The following values are all machine-learning estimates of the named functional's results, rather than calculations or measurements. Some random noise has been added.

For a system consisting of silicon containing C at an interstitial site attached to the Al4V complex (remark: all defects neutral), the surrogate HSE06 binding energy of the added interstitial is 4.4 eV.
Density functional theory with surrogate HSE06 puts the vacancy-dopant cluster binding energy (amount by which the neutral cluster lies below all its isolated neutral parts) for a single Bi3TeV defect in silicon at 8.4 eV.
The entry for one Ag atom in an interstitial position in the first coordination shell of Cr on the Ge sublattice in Ge (Fd-3m) records the surrogate HSE06 binding energy (separated minus paired, all defects neutral) as about 1.3 eV.
For Bi(0001) on C49-type HfSi2(111) with a sheet density of 1.1e15 H atoms per cm² where the two meet (remark: not checked against measurements), surrogate r2SCAN gives the relaxed work of separation (impurity left on the energetically preferred surface) as 0.3 J/m2.
